Machine-learning estimates, not calculations

- Fm-3m LaH2(111) on Pnma Sr2Si(100): ML-predicted r²SCAN+rVV10 (remark: this method failed a lab check: work of separation) ideal work of separation 0.67 J/m2
- magnesium oxide (100) (Fm-3m) covered by HgCdTe2(001) (P-4m2) [zincblende (100)]: ML-predicted r²SCAN+rVV10 ideal work of separation 0.33 J/m2
- Ti3AlN(110) (Pm-3m) covered by niobium(110) (Im-3m): ML-predicted r²SCAN+rVV10 ideal work of separation 4.2 J/m2
- CaPdF6(01-12) (R-3) covered by aluminum diboride (0001) (P6/mmm): ML-predicted r²SCAN+rVV10 (remark: this method failed a lab check: work of separation) ideal work of separation 5.65 J/m2
- lithium hydroxide (001) (P4/nmm) covered by potassium nickel trifluoride (100) (Pm-3m): ML-predicted r²SCAN+rVV10 ideal work of separation 0.56 J/m2
- zinc selenide (110) (F-43m) covered by pentatantalum trisilicide (110) (I4/mcm): ML-predicted r²SCAN+rVV10 (remark: this method failed a lab check: work of separation) ideal work of separation 1.99 J/m2
- W(110) on Al-ended AlB2(0001) (aluminium diboride structure): ML-predicted r²SCAN+rVV10 (remark: this method has passed no lab check, and failed one on pairs that react) ideal work of separation 4.87 J/m2
- CuAu(101) on top of niobium carbide (110): ML-predicted r²SCAN+rVV10 (remark: this method has passed no lab check, and failed one on pairs that react) ideal work of separation 3.29 J/m2
- CuAu(101) on top of magnesium diboride (10−11): ML-predicted r²SCAN+rVV10 (remark: this method has passed no lab check, and failed one on pairs that react) ideal work of separation 2.55 J/m2
- selenium(10-10) (P3121) covered by Ta2AlC(0001) (P63/mmc): ML-predicted r²SCAN+rVV10 (remark: this method failed a lab check: work of separation) ideal work of separation 4.13 J/m2
- Fd-3m LaPt2(111) on Fm-3m Ag(100): ML-predicted r²SCAN+rVV10 ideal work of separation 2.21 J/m2
- NiAl(110) on IrO2(100) (rutile structure): ML-predicted r²SCAN+rVV10 (remark: this method has passed no lab check, and failed one on pairs that react) ideal work of separation 3.32 J/m2